Machine-learning estimates, not calculations

- B35 CoSn(10-10) on orthorhombic Zr3AlN(021): ML-predicted r2SCAN+rVV10 work of separation (WoS) 3.34 J/m²
- rhombohedral B13C2(01-12) on cubic SiGe(110): ML-predicted r2SCAN+rVV10 (remark: this method failed a lab check: work of separation) work of separation (WoS) 2.97 J/m²
- tetragonal MoSi2(101) on rhombohedral CaSnF6(11-20): ML-predicted r2SCAN+rVV10 (remark: this method failed a lab check: work of separation) work of separation (WoS) 0.9 J/m²
- Pm-3m HoRh(111) on Pnma BaCu2Se2(001): ML-predicted r2SCAN+rVV10 (remark: this method failed a lab check: work of separation) work of separation (WoS) 2.57 J/m²
- I4/mmm TaNi2(110) on Fm-3m Al(110): ML-predicted r2SCAN+rVV10 work of separation (WoS) 3.77 J/m²
- YVO4(110)–Bi(0001) interface: ML-predicted r2SCAN+rVV10 (remark: this method failed a lab check: a work of adhesion's change between two substrates) interfacial cleavage energy 0.29 J/m²
- cubic LuS(100) on tetragonal Cu2ZnSnSe4(001): ML-predicted r2SCAN+rVV10 (remark: this method failed a lab check: work of separation) work of separation (WoS) 1.65 J/m²
- Ta2B(101)–Ce(001) interface: ML-predicted r2SCAN+rVV10 (remark: this method has passed no lab check, and failed one on pairs that react) interfacial cleavage energy 3.43 J/m²
- A15 Nb3Au(100) on hexagonal MnAs(10-10): ML-predicted r2SCAN+rVV10 work of separation (WoS) 2.78 J/m²
- WB(112)–Ce(111) interface: ML-predicted r2SCAN+rVV10 (remark: this method has passed no lab check, and failed one on pairs that react) interfacial cleavage energy 3.49 J/m²
- hexagonal PdTe(10-11) on cubic Co2MnGa(111): ML-predicted r2SCAN+rVV10 work of separation (WoS) 2.83 J/m²
- Cmcm Gd3NbO7(100) on I-42d CuAlSe2(110): ML-predicted r2SCAN+rVV10 work of separation (WoS) 1.19 J/m²
- cubic TmAu(111) on hexagonal SrAg5(0001): ML-predicted r2SCAN+rVV10 work of separation (WoS) 2.14 J/m²
- P6422 TaSi2(0001) on Fm-3m Al(111): ML-predicted r2SCAN+rVV10 work of separation (WoS) 3.3 J/m²
- P4/mbm V3B2(100) on P4/nmm AgLaOS(001): ML-predicted r2SCAN+rVV10 (remark: this method failed a lab check: work of separation) work of separation (WoS) 3.08 J/m²
- bct In(001) on tetragonal Ti5Si4(101): ML-predicted r2SCAN+rVV10 work of separation (WoS) 2.15 J/m²
- P63mc GaN(10-10) on Ia-3 AgSbF6(110): ML-predicted r2SCAN+rVV10 work of separation (WoS) 0.82 J/m²
- P63/mmc Ti2AlC(0001) on Pnnm RuAs2(001): ML-predicted r2SCAN+rVV10 (remark: this method failed a lab check: work of separation) work of separation (WoS) 4.55 J/m²
- R-3m RbNdSe2(10-14) on Pnnm RuSb2(110): ML-predicted r2SCAN+rVV10 work of separation (WoS) 0.47 J/m²
- Fm-3m CoSi2(110) on Pn-3m SiC2N4(110): ML-predicted r2SCAN+rVV10 (remark: this method failed a lab check: work of separation) work of separation (WoS) 0.75 J/m²
- Pm-3m TmTl(110) on Fd-3m LuIr2(111): ML-predicted r2SCAN+rVV10 work of separation (WoS) 3.45 J/m²
- chalcopyrite AgGaTe2(110) on half-Heusler YNiSb(110): ML-predicted r2SCAN+rVV10 work of separation (WoS) 1.65 J/m²
- monoclinic Co2Al9(001) on cubic GaP(100): ML-predicted r2SCAN+rVV10 (remark: this method failed a lab check: work of separation) work of separation (WoS) 2.05 J/m²
- hexagonal Hf(0001) on rhombohedral YI3(0001): ML-predicted r2SCAN+rVV10 (remark: this method failed a lab check: work of separation) work of separation (WoS) 0.49 J/m²
- hexagonal HfB2(0001) on cubic Laves phase YRh2(111): ML-predicted r2SCAN+rVV10 work of separation (WoS) 5.38 J/m²
- hexagonal NiSb(10-11) on hexagonal MoP(10-10): ML-predicted r2SCAN+rVV10 work of separation (WoS) 2.4 J/m²
- rutile-type IrO2(110) on tetragonal Ti4O5(100): ML-predicted r2SCAN+rVV10 work of separation (WoS) 5.05 J/m²
- Fm-3m TbAs(100) on P-3m1 SrZn2As2(10-11): ML-predicted r2SCAN+rVV10 (remark: this method failed a lab check: work of separation) work of separation (WoS) 0.84 J/m²
- tetragonal InBi(001) on cubic VN(100): ML-predicted r2SCAN+rVV10 work of separation (WoS) 0.65 J/m²
- cubic Laves phase NdMg2(111) on hexagonal Sr(0001): ML-predicted r2SCAN+rVV10 work of separation (WoS) 1.16 J/m²
- face-centered cubic Rh(111) on orthorhombic AuSn4(010): ML-predicted r2SCAN+rVV10 work of separation (WoS) 2.94 J/m²
- Cmcm LaRh(001) on P-3m1 Ba5Nb4O15(0001): ML-predicted r2SCAN+rVV10 (remark: this method failed a lab check: work of separation) work of separation (WoS) 1.22 J/m²